Rough figures, taken from calculations and perturbed at random.

Estimated segregation energy (from the interior of Si) for an interstitial sodium impurity at the film-substrate interface of Si0.5Ge0.5 on Si(110) (1.19×10¹⁴ per cm²) (remark: the alloy is an ordered stand-in) (approximate HSE): -0.31 eV.
The segregation energy (from the interior of Si) that approximate HSE assigns to a substitutional Al impurity (Ge or Si site) at the Ge-on-Si(111) interface (1.95×10¹⁴ per cm²) is about -0.63 eV.
The approximate r²SCAN value of the segregation energy (from the interior of In0.5Ga0.5P) for substitutional Sc on the Al, Ga or In site at the In0.5Al0.5P/In0.5Ga0.5P(001) heterointerface (1.55×10¹⁴ per cm²) is about -0.08 eV.
The short answer is that the approximate HSE segregation energy (from the interior of Si0.25Ge0.75) for substitutional Al on Ge or Si sites at the Ge/Si0.25Ge0.75(001) interface (1.59×10¹⁴ per cm²) (remark: the alloy is an ordered stand-in) is -0.06 eV.
The table lists the approximate r²SCAN segregation energy (from the interior of Si) for a substitutional Bi impurity (Ge or Si site) at the Ge-on-Si(111) interface (1.95×10¹⁴ per cm²) as 0.00 eV.
Our approximate r²SCAN estimate of the segregation energy (from the interior of Si0.5Ge0.5) for Al in place of Ge or Si at the interface of Si0.5Ge0.5 on Si(110) (0.6×10¹⁴ per cm²) (remark: the alloy is an ordered stand-in) is about 0.0 eV.
The segregation energy (from the interior of Si) for a substitutional In impurity (Ge or Si site) at the Si0.5Ge0.5-on-Si(001) interface (1.69×10¹⁴ per cm²) (remark: the alloy is an ordered stand-in), according to approximate HSE, is -0.33 eV.
For the segregation energy (from the interior of In0.5Ga0.5As) for Sc replacing Ga or In at the interface of In0.5Ga0.5As grown on InP(001) (1.43×10¹⁴ per cm²), the approximate HSE value is -0.2 eV.
The approximate r²SCAN result for the segregation energy (from the interior of Si0.5Ge0.5) of a substitutional Be impurity (Ge or Si site) at the Si0.5Ge0.5-on-Si(111) interface (1.95×10¹⁴ per cm²) (remark: the alloy is an ordered stand-in) is about 0.12 eV.
Applied to an interstitial fluorine impurity at the film-substrate interface of Si0.75Ge0.25 on Si(110) (1.19×10¹⁴ per cm²) (remark: the alloy is an ordered stand-in), approximate r²SCAN gives the segregation energy (from the interior of Si) as about -0.01 eV.
Approximate r²SCAN | Si replacing Al or Ga at the interface of Al0.25Ga0.75As grown on GaAs(001) (0.78×10¹⁴ per cm²) | segregation energy (from the interior of Al0.25Ga0.75As) | 0.03 eV
The approximate r²SCAN data give the segregation energy (from the interior of Si) for a substitutional Sb impurity (Ge or Si site) at the Si0.5Ge0.5-on-Si(111) interface (0.65×10¹⁴ per cm²) (remark: the alloy is an ordered stand-in) as about 0.06 eV.
As for Te_Si at the GaP/Si(001) heterointerface (1.69×10¹⁴ per cm²), the segregation energy (from the interior of Si) with approximate HSE comes out at -0.24 eV.
